{"formula": "RbTiBeZnF8", "sg": "P21", "xc": "ML-r2SCAN+U shifted to the HSE06 gap", "optical birefringence at 589 nm": 0.0148}
{"formula": "AlAg₃P₂", "sg": "Ibam", "xc": "ML-r2SCAN+rVV10 shifted to the HSE06 gap", "optical birefringence at 589 nm": 0.31}